{"formula": "TiTa5Nb2", "sg": "I4/mmm", "xc": "ML-r²SCAN", "formation enthalpy [eV/atom]": 0.0}
{"formula": "TiRh4Al5", "sg": "P4/mmm", "xc": "ML-r²SCAN", "formation enthalpy [eV/atom]": -1.0}
{"formula": "Y2ZnO4", "sg": "Pnma", "xc": "ML-r2SCANh", "formation enthalpy [eV/atom]": -3.2}
{"formula": "Y2GeH2", "sg": "P21/c", "xc": "ML-HSE06", "formation enthalpy [eV/atom]": -0.8}
{"formula": "MgSiSb2", "sg": "Pna21", "xc": "ML-HSE06", "formation enthalpy [eV/atom]": -0.1}
{"formula": "MgIrPdIn", "sg": "F-43m", "xc": "ML-r²SCAN", "formation enthalpy [eV/atom]": -0.5}
{"formula": "Cu2HfIn", "sg": "P63/mmc", "xc": "ML-r²SCAN", "formation enthalpy [eV/atom]": -0.2}
{"formula": "CuIn2SnO6", "sg": "P1", "xc": "ML-r2SCAN+U", "formation enthalpy [eV/atom]": -1.6}
{"formula": "C16H12O3", "sg": "P213", "xc": "ML-PBE0", "formation enthalpy [eV/atom]": -0.1}
{"formula": "Sr3MgAl2O7", "sg": "P42/m", "xc": "ML-r2SCAN+U", "formation enthalpy [eV/atom]": -3.2}
{"formula": "NdGeH", "sg": "Cmcm", "xc": "ML-r²SCAN", "formation enthalpy [eV/atom]": -0.8}
{"formula": "Ta4Te4I4Cl3F", "sg": "P-1", "xc": "ML-r2SCAN+rVV10", "formation enthalpy [eV/atom]": -1.0}